These calculated values have been blurred a little, so none is exact.

For the conduction band offset (top layer relative to the bottom layer) for the WTeS/PtSeS vdW heterojunction, the approximate r²SCAN+rVV10 with HSE06 band edges value is about 0.44 eV.
The approximate r²SCAN+rVV10 prediction for the W_sep of antifluorite Ir₂P(100) on cubic TaC(100) is about 3.9 J m⁻².
Using approximate r²SCAN+rVV10 with HSE06 band edges, we find that the valence band offset (bottom layer relative to the top layer) for TeO2 on WS2 (remark: this method failed a lab check: barrier for holes) is 1.09 eV.
System: a crystalline Os₃Ta gate on a-HfO₂, with 2 interfacial O atoms per nm² (remark: a learned potential made the glass); functional: approximate r²SCAN; unrelaxed Wad: about 2.7 J m⁻².
Approximate HSE06 + spin-orbit coupling valence band offset (first layer relative to the second layer) for an InₓAl₁₋ₓSb (x = 0.0625)/GaSb heterostructure on In₀.₀₆₂₅Al₀.₉₃₇₅Sb(001): -0.5 eV.
Density functional theory with approximate r²SCAN puts the E_seg per defect for the Cu Σ11(113) grain boundary with C at interstitial site 1, C substituted at the loose site and P substituted at the tight site in a 3-fold supercell at -0.40 eV.
In the case of a ZnₓCd₁₋ₓSe (x = 0.25)/GaP₁₋ₓSbₓ (x = 0.75) heterostructure on InP(110) (remark: this method failed a lab check: barrier for electrons), the conduction band offset (second layer relative to the first layer) from approximate HSE06 + spin-orbit coupling is about 0.84 eV.
When migration of the Co interstitial in BeO (P6₃mc, No. 186, wurtzite, net charge 0, unpaired electrons: 1) is treated with approximate r²SCAN, the E_mig within the (0 0 1) plane is about 0.61 eV.
In approximate HSE06 + spin-orbit coupling, the valence band offset (first layer relative to the second layer) associated with Si0.40625Ge0.5625Sn0.03125/Ge on Ge(001) is about -0.17 eV.
Next is the cubic Ar(100)/tetragonal PbClF(001) heterointerface, where approximate r²SCAN+rVV10 with HSE06 band edges puts the valence band offset (film relative to the substrate) at -2.79 eV.
Based on approximate r²SCAN, the lowest energy found relative to the nearest-neighbour configuration for defects 3.61 Å apart in charge state 0 for the O_N–C_N complex in c-BN is estimated at 0.2 eV.
Entry for the In₀.₅Al₀.₅As/In₀.₅Ga₀.₅As(001) heterostructure with an interfacial As atom replaced by Se (0.72×10¹⁴ atoms/cm²): approximate r²SCAN energy of segregation to the interface from within In₀.₅Al₀.₅As = -0.1 eV.
Approximate r²SCAN lowest energy found relative to the nearest-neighbour configuration for defects 4.29 Å apart in charge state +1 for the Si_Ga–S_O complex in β-Ga₂O₃ (C2/m, No. 12): about -0.77 eV.
Our approximate r²SCAN estimate of the metastable (2−/3−) charge transition level above the VBM for N on O's site next to a vacancy of Sc in cubic Sc2O3 (Ia-3) is about 1.67 eV.
We report the approximate HSE06 pair binding energy (energy released on pairing) for neutral defects for the Hᵢ–As_Si complex in quartz (SiO₂) (P3₂21, No. 154) as 4.41 eV.
Question: For interstitial O in hexagonal La2O3 (P-3m1), what is the metastable (−/2−) charge transition level below the CBM in approximate HSE06? Answer: 3.8 eV.
